Surrogate-model predictions

crystal	system	method	diffusion barrier [eV]
tetragonal ZrO2	mobile interstitial Ti [+1]	ML-predicted r2SCAN	2.16
SiC	Ni(Si) diffusing via V(Si), q = 0, 4H	estimated HSE06	4.34